Estimated by a model fitted to DFT

## wurtzite AlN (P63mc), Sn on Al's site next to Y on Al's site
estimated DFT-HSE06 results
Eb ((Sn_Al–Y_Al)[-] from Sn_Al[-] + Y_Al[0], isolated defects minus complex): 0.29 eV

## wurtzite GaN, defect pair of Se substituting for N and a N monovacancy
ML-DFT-HSE06 results
Eb ((Se_N–V_N)[0] from Se_N[+] + V_N[-], isolated defects minus complex): 1.22 eV

## m-ZrO2, defect pair of Ba substituting for Zr and Ta substituting for Zr
surrogate DFT-HSE06 results
Eb (neutral defects, isolated defects minus complex): 3.25 eV

## monoclinic HfO2 (P21/c), Br on O's site next to Mg on Hf's site
ML-DFT-HSE06 results
Eb (EF at midgap, isolated defects minus complex): 1.64 eV

## diamond cubic Si (No. 227), defect pair of a substitutional N atom and a Si interstitial
estimated DFT-HSE06 results
Eb ((N_Si–Si_i)[+] from N_Si[0] + Si_i[+], isolated defects minus complex): 3.59 eV

## zinc-blende GaAs (F-43m), Sn on Ga's site next to interstitial As
ML-predicted DFT-HSE06 results
Eb ((Sn_Ga–As_i)[0] from Sn_Ga[+] + As_i[-], isolated defects minus complex): 0.51 eV

## 4H-SiC, vanadium interstitial migration, q=0
ML-estimated DFT-HSE06 results
migration barrier: 2.96 eV

## alpha-quartz SiO2 (No. 154), defect pair of As substituting for O and C substituting for O
ML-estimated DFT-HSE06 results
remark: shallow levels aren't counted
transition level ε(3-/-) measured from the VBM: 6.74 eV

## theta-Al2O3 (No. 12), defect pair of C substituting for Al and an O monovacancy
ML-predicted DFT-HSE06 results
Eb ((C_Al–V_O)[-] from C_Al[-] + V_O[0], isolated defects minus complex): 1.57 eV